According to ML-HSE06 + spin-orbit coupling, the junction between MgSe1−xTex (x = 0.9375) and InxGa1−xSb (x = 0.6875) (substrate: MgTe(001)) (remark: this method failed a lab check) has a valence band step from the second layer to the first layer of -1.47 eV.